Y3AlS(001) surface in Cmcm
functional: ML-r²SCAN+rVV10
work function: 3.14 eV